ML estimates for materials that may not exist

We ran ML-r2SCAN+rVV10 with HSE06 band edges on Tb$_2$O$_2$Te (103) [I4/mmm] on CuGaO$_2$ (01-12) [R-3m] (remark: 4f levels left out) and found that its barrier height for holes going from the film to the substrate is 0.96 eV.

We ran ML-r2SCAN+rVV10 with HSE06 band edges on Cu$_2$O (110) [Pn-3m] on IrP$_3$ (100) [Im-3] and found that its barrier height for holes going from the film to the substrate is -1.30 eV.

We ran ML-r2SCAN+rVV10 with HSE06 band edges on AlPO$_4$ (0001) [P3$_1$21] on MoS$_2$ (0001) [P6$_3$/mmc] and found that its barrier height for holes going from the film to the substrate is -2.79 eV.

When InGaAs$_2$ (100) [P-4m2] [zincblende (110)] on SrTiO$_3$ (110) [Pm-3m] is calculated with ML-r2SCAN+rVV10 with HSE06 band edges, the barrier height for holes going from the film to the substrate is 3.12 eV.

We ran ML-r2SCAN+rVV10 with HSE06 band edges on Cs$_2$HgO$_2$ (001) [I4/mmm] on GaP (100) [F-43m] and found that its barrier height for holes going from the film to the substrate is -1.43 eV.

We ran ML-r2SCAN+rVV10 with HSE06 band edges on Immm Na2PtO2(001) on P-4m2 Ga2AsP(100) [zincblende (110)] and found that its barrier height for holes going from the film to the substrate is 0.40 eV.

When Cu$_3$NbSe$_4$ (110) [P-43m] on RuSi (110) [P2$_1$3] is calculated with ML-r2SCAN+rVV10 with HSE06 band edges, the barrier height for holes going from the film to the substrate is -0.84 eV.

When Ag$_2$SO$_4$ (001) [Fddd] on GaF$_3$ (0001) [R-3c], coincidence cell 3 is calculated with ML-r2SCAN+rVV10 with HSE06 band edges, the barrier height for holes going from the film to the substrate is 4.31 eV.

When InGaN$_2$ (100) [Pmc2$_1$] [wurtzite (11-20)] on CaCN$_2$ (11-20) [R-3m], coincidence cell 2 is calculated with ML-r2SCAN+rVV10 with HSE06 band edges, the barrier height for holes going from the film to the substrate is 0.52 eV.

We ran ML-r2SCAN+rVV10 with HSE06 band edges on CdS (110) [F-43m] on SrGd$_2$O$_4$ (001) [Pnma] (remark: 4f levels left out) and found that its barrier height for holes going from the film to the substrate is 0.49 eV.

We ran ML-r2SCAN+rVV10 with HSE06 band edges on TiO$_2$ (112) [I4$_1$/amd] on As$_2$S$_3$ (010) [P2$_1$/c] and found that its barrier height for holes going from the film to the substrate is -2.21 eV.

When Fdd2 TiP2S6(100) on P63/mmc WSe2(0001) is calculated with ML-r2SCAN+rVV10 with HSE06 band edges, the barrier height for holes going from the film to the substrate is -1.80 eV.

We ran ML-r2SCAN+rVV10 with HSE06 band edges on BiGaO$_3$ (001) [Pcca] on Ga$_2$O$_3$ (100) [C2/m], coincidence cell 2 and found that its barrier height for holes going from the film to the substrate is 0.98 eV.

We ran ML-r2SCAN+rVV10 with HSE06 band edges on Fd-3m Si(100) on I-42m Cu2CdSnS4(001) and found that its barrier height for holes going from the film to the substrate is 0.27 eV.

We ran ML-r2SCAN+rVV10 with HSE06 band edges on CdSe (10-10) [P6$_3$mc] on YCuO$_2$ (11-20) [P6$_3$/mmc] and found that its barrier height for holes going from the film to the substrate is 0.14 eV.

When PtF$_4$ (010) [Fdd2] on TaBO$_4$ (110) [I4$_1$/amd] is calculated with ML-r2SCAN+rVV10 with HSE06 band edges, the barrier height for holes going from the film to the substrate is 0.11 eV.

We ran ML-r2SCAN+rVV10 with HSE06 band edges on Pnma YScO3(100) on R-3m Ba3Nb2O8(0001) and found that its barrier height for holes going from the film to the substrate is 1.01 eV.

When BaTe$_2$ (100) [I4/mcm] on AlSb (110) [F-43m] is calculated with ML-r2SCAN+rVV10 with HSE06 band edges, the barrier height for holes going from the film to the substrate is 0.10 eV.

When LiI (110) [Fm-3m] on InP (110) [F-43m] is calculated with ML-r2SCAN+rVV10 with HSE06 band edges, the barrier height for holes going from the film to the substrate is -1.12 eV.

We ran ML-r2SCAN+rVV10 with HSE06 band edges on Sm$_2$O$_2$S (01-11) [P-3m1] on Ca$_3$Ti$_2$O$_7$ (100) [Cmc2$_1$] (remark: 4f levels left out) and found that its barrier height for holes going from the film to the substrate is 1.05 eV.

We ran ML-r2SCAN+rVV10 with HSE06 band edges on TaON (11-1) [P2$_1$/c] on Si (100) [Fd-3m] and found that its barrier height for holes going from the film to the substrate is -2.27 eV.

When Sr$_2$Si (100) [Pnma] on LiF (100) [Fm-3m] is calculated with ML-r2SCAN+rVV10 with HSE06 band edges, the barrier height for holes going from the film to the substrate is 7.04 eV.

When Ac$_2$O$_3$ (0001) [P-3m1] on Ta$_2$O$_5$ (100) [C2/c] is calculated with ML-r2SCAN+rVV10 with HSE06 band edges, the barrier height for holes going from the film to the substrate is 0.86 eV.

When SrIn$_2$P$_2$ (0001) [P6$_3$/mmc] on In$_6$S$_7$ (001) [P2$_1$/m] is calculated with ML-r2SCAN+rVV10 with HSE06 band edges, the barrier height for holes going from the film to the substrate is 0.31 eV.

We ran ML-r2SCAN+rVV10 with HSE06 band edges on Ia-3 In2O3(110) on I4/mmm Pr2O2Te(103) (remark: 4f levels left out) and found that its barrier height for holes going from the film to the substrate is -2.52 eV.

We ran ML-r2SCAN+rVV10 with HSE06 band edges on CdZnTe$_2$ (100) [P-4m2] [zincblende (110)] on SrSnO$_3$ (001) [Pnma] and found that its barrier height for holes going from the film to the substrate is 2.70 eV.

When F-43m DyNiSb(110) on F-43m AlP(110) is calculated with ML-r2SCAN+rVV10 with HSE06 band edges (remark: 4f levels left out), the barrier height for holes going from the film to the substrate is 1.33 eV.

When ZnSe (110) [F-43m] on Li$_2$AgSb (110) [F-43m] is calculated with ML-r2SCAN+rVV10 with HSE06 band edges, the barrier height for holes going from the film to the substrate is -2.14 eV.

When Cu$_2$SiSe$_3$ (010) [Cc] on Si (110) [Fd-3m], coincidence cell 2 is calculated with ML-r2SCAN+rVV10 with HSE06 band edges, the barrier height for holes going from the film to the substrate is -0.01 eV.

We ran ML-r2SCAN+rVV10 with HSE06 band edges on HfSe$_3$ (001) [P2$_1$/m] on CuInSe$_2$ (101) [I-42d] and found that its barrier height for holes going from the film to the substrate is -0.10 eV.

When Fm-3m BaSe(100) on R-3m AgScO2(01-12) is calculated with ML-r2SCAN+rVV10 with HSE06 band edges, the barrier height for holes going from the film to the substrate is 0.81 eV.

When Pnnm OsP2(101) on I41/a CaMoO4(101) is calculated with ML-r2SCAN+rVV10 with HSE06 band edges, the barrier height for holes going from the film to the substrate is 3.36 eV.